Surrogate-model predictions

Task: estimate the ML-HSE06 result for the B_Hf-W_Hf complex in monoclinic HfO2 (P21/c) (remark: shallow levels aren't counted).
Answer: energy of the -2/-3 transition above the valence band top 5.25 eV

Q: What does ML-predicted r2SCAN give for the +2 state of interstitial Hf atoms in SiC (4H)?
A: The activation energy for migration is 2.42 eV.